# Learned estimates of DFT results

Calculations on Hf19Zr7BN10 [I4/mcm, no. 140] with ML-DFT (r2SCAN) yield an incompressibility of 174 GPa.

Calculations on ScTi4Ru [I4/mmm, no. 139] with ML-r2SCAN+rVV10 yield an incompressibility of 113 GPa.

Calculations on Sr2MnPdPt3 [F222, no. 22] with ML-DFT (r2SCAN) yield an incompressibility of 100 GPa.

With ML-DFT (r2SCAN), we obtain for Sc6N2S [C2/m] an incompressibility of 99 GPa.

Calculations on ZnIn3Al3 [Pmma] with ML-DFT-PBEsol yield an incompressibility of 61 GPa.

Calculations on AgB3As2Te2 [P-4m2, no. 115] with ML-r2SCAN+rVV10 yield an incompressibility of 89 GPa.

With ML-DFT (r2SCAN), we obtain for La4IrP2F2 [R-3m] an incompressibility of 79 GPa.

Calculations on Mg4Ta3Zn6Cu2Ir9 [P-3m1, no. 164] with ML-DFT-PBEsol yield an incompressibility of 194 GPa.

Calculations on (NH4)2Se5 [P21/c, no. 14] with ML-r2SCAN+rVV10 yield an incompressibility of 18.2 GPa.

Calculations on Sr2Pd2Ag [Immm, no. 71] with ML-DFT (r2SCAN) yield an incompressibility of 58 GPa.

With ML-r2SCAN+rVV10, we obtain for Rh6Al2O [Fm-3m, no. 225] an incompressibility of 245 GPa.

Calculations on Sr4N2O [Cmcm] with ML-DFT (r2SCAN) yield an incompressibility of 65 GPa.

With ML-DFT (r2SCAN), we obtain for Sc2InGaCu8 [P-1] an incompressibility of 120 GPa.

Calculations on LuMnFe2B10 [P-31m] with ML-DFT (r2SCAN) yield an incompressibility of 224 GPa.

Calculations on Ag5B3 [I4/mcm] with ML-DFT-PBEsol yield an incompressibility of 127 GPa.

With ML-DFT (r2SCAN), we obtain for Ba7Ra7SrMgH32 [Fdd2] an incompressibility of 29.3 GPa.